HfN/AlGaSb₂(001) interface by ML-r2SCAN with HSE06 band edges (remark: this method failed a lab check) => electron Schottky barrier 0.61 eV
Sc5Pb3 on α-Ga2O3(0001) by ML-r2SCAN with HSE06 band edges (remark: this method failed a lab check) => electron Schottky barrier -0.08 eV
Gd₃Si₅/O-terminated diamond(111) interface by ML-r2SCAN with HSE06 band edges (remark: this method failed a lab check; 4f levels left out) => electron Schottky barrier 2.99 eV
Ti3AlC2 on InP(001) by ML-r2SCAN with HSE06 band edges (remark: this method failed a lab check) => electron Schottky barrier 0.20 eV
NiAs2 on GaAs(110) by ML-r2SCAN with HSE06 band edges (remark: this method failed a lab check) => electron Schottky barrier 0.73 eV
YNi₃/AlGaAs₂(001) interface by ML-r2SCAN with HSE06 band edges (remark: this method failed a lab check) => electron Schottky barrier 0.55 eV
HfAl₃/Si(100) interface, with Sn segregation by ML-r2SCAN with HSE06 band edges (remark: this method failed a lab check) => electron Schottky barrier 0.30 eV
RhGe on GaSb(110) by ML-r2SCAN with HSE06 band edges (remark: this method failed a lab check) => electron Schottky barrier 0.36 eV